These calculated values have been blurred a little, so none is exact

With approximate HSE06, we obtain for the complex formed by Hf incorporated on the Al sublattice and the Al vacancy in theta-alumina a binding energy (positive if they attract) (Hf_Al(+1) + v_Al(-2) → Hf_Al–v_Al(-1)) of 0.92 eV.

Calculations on the complex formed by Fe incorporated on the Ga sublattice and S incorporated on the O sublattice in beta-gallium oxide (C2/m) with approximate HSE06 yield a binding energy (positive if they attract) (Fermi level at mid-gap) of 0.23 eV.

Calculations on F on O's site next to Sr on Hf's site in monoclinic HfO2 (P21/c) with approximate HSE06 (remark: the host may rearrange around F_O–Sr_Hf(+2); a lower state of F_O–Sr_Hf(+2) may be missing; the host may rearrange around F_O–Sr_Hf(+1)) yield a transition level above valence band (+2/+1) of 0.27 eV.

With approximate HSE06, we obtain for the complex formed by N incorporated on the O sublattice and a H interstitial in rhombohedral lanthanum aluminate (R3̄c) (remark: the host may rearrange around N_O–H_i(+2)) a transition level above valence band (+4/+2) of 1.34 eV.